Estimates, from a fitted model

Columns: ML-estimated fundamental band gap [eV]; ML-estimated highest phonon frequency [wavenumbers]; ML-estimated enthalpy of formation [eV/atom]; ML-estimated Debye characteristic temperature [kelvins]; ML-estimated elastic modulus [gigapascals]
TlSmO2, 2.70 443 -2.53 240 90
RbHgC3O3N3, 3.97 2205 -0.54 165 19
Y3FeBi4O12, 2.32 689 -2.30 322 110
Cr1.862Rh0.098Se3, 0.64 280 -0.69 277 90
K2Ag4Pd3Se0.72N12O23.28, 2.28 1385 -0.35 214 26
CeCd3P2.7As0.3 (P63/mmc, no. 194), 0.73 302 -0.63 257 80
Zr0.02Sn0.98O2, 3.89 787 -2.03 554 260
ZnSc1.9Al0.1S4, 2.20 399 -1.82 373 90